Estimates, from a fitted model

For each compound: ML-estimated highest phonon frequency [cm⁻¹]; ML-estimated hardness [GPa]
YErO3 | 625, 8.0
Ti3RhC4 | 747, 18.1
PdZnO2 | 621, 6.5
LiCNS | 2142, 1.38
RbAgBr2 | 124, 0.170
MnCoO2 | 498, 5.4
RbVC2 | 1440, 5.5
CdH12I(O2Cl)2 | 2998, 0.76
CuYHo4S8 | 362, 4.11
monoclinic SrAgPO4 (space group P2_1/c) | 1062, 3.60
CdCs6O4 | 388, 1.37
RbAgSn2N2 | 639, 3.23
MnPTe3 | 436, 1.58
tetragonal CaSrO2 (space group P4/mmm) | 372, 5.4
Ho2CuSi4O12 | 1134, 10.1
Li4HgAs2 | 373, 2.55
Na2Mn3SiO8 (space group Fd-3m) | 788, 7.9
thulium(III) bromide (TmBr3) | 212, 0.67
La2ZnSnO6 | 665, 7.5
Y2Ho4Zr2O13 | 763, 10.9
Mn2TiS6 | 408, 3.06
Sr6Lu2Ti4O17 | 788, 9.2
Sm0.2Pr0.8 | 122, 0.57
europium hafnate (Eu2Hf2O7) | 733, 13.0
LaH3S3 | 2328, 1.65
cubic Pr3Al0.01Ga0.99N0.924O0.14 (space group Pm-3m) | 365, 4.47
CaPdSi3 | 378, 6.2
YAuIr2 | 197, 4.66
Pr0.15Ce0.85Zn0.8Sb2 | 191, 3.12
Li2SnH6O6 | 2742, 1.36
Zn2SiS4 | 537, 3.88
YB3Bi4O12 | 1199, 5.7